Estimates for ideal, clean interfaces

crystal; method; remark; result
R-3m Bi(01-12) on I-42d AgInTe2(001); surrogate r²SCAN+rVV10; this method failed a lab check: work of separation; work per unit area to separate the interface into two free surfaces 0.49 J m-2
I4/mmm TiAl3(112) on I4/mcm Pt3Ge(112); surrogate r²SCAN+rVV10; -; work per unit area to separate the interface into two free surfaces 3.92 J m-2
hexagonal PtSb(10-10) on top of pyrite-type CuS2(110); surrogate r²SCAN+rVV10; -; work per unit area to separate the interface into two free surfaces 0.81 J m-2
cubic TiIr3(100) on top of orthorhombic Sr2Sn(001); surrogate r²SCAN+rVV10; this method failed a lab check: work of separation; work per unit area to separate the interface into two free surfaces 2.73 J m-2
hexagonal Mo2GaC(0001) on top of AlB2-type ThNi2(0001); surrogate r²SCAN+rVV10; -; work per unit area to separate the interface into two free surfaces 5.01 J m-2
pyrite-type PdAs2(110) on top of cubic RbCaF3(110); surrogate r²SCAN+rVV10; this method failed a lab check: work of separation; work per unit area to separate the interface into two free surfaces 0.64 J m-2
Fm-3m Pb(100) on P4/nmm AcOBr(001); surrogate r²SCAN+rVV10; this method failed a lab check: work of separation; work per unit area to separate the interface into two free surfaces 0.19 J m-2
orthorhombic Pd3Te2(021) on top of cubic CoGa(110); surrogate r²SCAN+rVV10; -; work per unit area to separate the interface into two free surfaces 2.2 J m-2
C15 HfMo2(110) on top of orthorhombic Pd3B(001); surrogate r²SCAN+rVV10; -; work per unit area to separate the interface into two free surfaces 4.57 J m-2
L12 NbRh3(110) on top of orthorhombic CoGe2(111); surrogate r²SCAN+rVV10; -; work per unit area to separate the interface into two free surfaces 3.87 J m-2
hexagonal Ru(10-10) on top of cubic GaN(110); surrogate r²SCAN+rVV10; this method failed a lab check: work of separation; work per unit area to separate the interface into two free surfaces 2.75 J m-2
P2/c MgWO4(010) on F-43m BAs(100); surrogate r²SCAN+rVV10; -; work per unit area to separate the interface into two free surfaces 0.98 J m-2
tetragonal FePt(100) on top of cubic GaAs(100); surrogate r²SCAN+rVV10; this method failed a lab check: work of separation; work per unit area to separate the interface into two free surfaces 2.55 J m-2
P63/mmc Ti3AlC2(0001) on R-3m SmSI(0001); surrogate r²SCAN+rVV10; this method failed a lab check: work of separation; work per unit area to separate the interface into two free surfaces 1.04 J m-2
B2 YAg(111) on top of orthorhombic Ag2SO4(001); surrogate r²SCAN+rVV10; this method failed a lab check: work of separation; work per unit area to separate the interface into two free surfaces 2.58 J m-2
A15 Nb3Au(110) on top of tetragonal HgCdTe2(100) [zincblende (110)]; surrogate r²SCAN+rVV10; this method failed a lab check: work of separation; work per unit area to separate the interface into two free surfaces 2.36 J m-2
SiC(100) (F-43m) on top of tetragonal CdZnTe2(001) [zincblende (100)]; surrogate r²SCAN+rVV10; -; work per unit area to separate the interface into two free surfaces 2.04 J m-2
tetragonal NbPd3(112) on top of CsCl-type NdHg(111); surrogate r²SCAN+rVV10; -; work per unit area to separate the interface into two free surfaces 2.9 J m-2
tetragonal Mo2B(211) on top of tetragonal TiH2(101); surrogate r²SCAN+rVV10; -; work per unit area to separate the interface into two free surfaces 3.59 J m-2
hexagonal TiSe(10-10) on top of trigonal SiTe2(0001); surrogate r²SCAN+rVV10; -; work per unit area to separate the interface into two free surfaces 0.76 J m-2
CsCl-type PrCd(100) on top of orthorhombic SrHfO3(010); surrogate r²SCAN+rVV10; this method failed a lab check: work of separation; work per unit area to separate the interface into two free surfaces 1.53 J m-2
hexagonal Hf(10-10) on top of bcc Cr(100); surrogate r²SCAN+rVV10; -; work per unit area to separate the interface into two free surfaces 3.25 J m-2
orthorhombic CoB(210) on top of CsCl-type SmRh(100); surrogate r²SCAN+rVV10; -; work per unit area to separate the interface into two free surfaces 3.9 J m-2
trigonal Sc2C(0001) on top of cubic TiC(100); surrogate r²SCAN+rVV10; -; work per unit area to separate the interface into two free surfaces 3.02 J m-2
tetragonal MoSi2(001) on top of cubic GaN(110); surrogate r²SCAN+rVV10; this method failed a lab check: work of separation; work per unit area to separate the interface into two free surfaces 2.93 J m-2
fcc Pt(111) on top of palmierite-type Sr3V2O8(01-12); surrogate r²SCAN+rVV10; this method failed a lab check: work of separation; work per unit area to separate the interface into two free surfaces 0.94 J m-2
CsCl-type PrHg(110) on top of WC-type MoP(10-11); surrogate r²SCAN+rVV10; -; work per unit area to separate the interface into two free surfaces 2.73 J m-2
Pm-3m ZrRu(111) on Pmc21 AlInN2(100) [wurtzite (11-20)]; surrogate r²SCAN+rVV10; this method failed a lab check: work of separation; work per unit area to separate the interface into two free surfaces 3.47 J m-2
cubic LaMg(111) on top of rhombohedral Al6Ge5(10-11); surrogate r²SCAN+rVV10; this method failed a lab check: work of separation; work per unit area to separate the interface into two free surfaces 2.93 J m-2
P63mc AlN(11-20) on R3m MoS2(0001); surrogate r²SCAN+rVV10; -; work per unit area to separate the interface into two free surfaces 0.44 J m-2
tetragonal SrS2(001) on top of tetragonal NaMgAs(001); surrogate r²SCAN+rVV10; -; work per unit area to separate the interface into two free surfaces 0.42 J m-2
B-terminated ScB2(11−21) with a Ca(001) overlayer; surrogate r²SCAN+rVV10; this method has passed no lab check, and failed one on pairs that react; reversible work per unit area to separate the interface into two free surfaces 2.56 J m-2